The ML-estimated C11 of Cd0.98Bi0.01Sr0.01C0.85Rb0.15O3 takes the value 160 GPa.

The ML-estimated C11 of Al13Ba takes the value 110 GPa.

The ML-estimated C11 of ZnS0.94Se0.06 takes the value 110 GPa.

The ML-estimated C11 of Ba(AsO3)2 takes the value 200 GPa.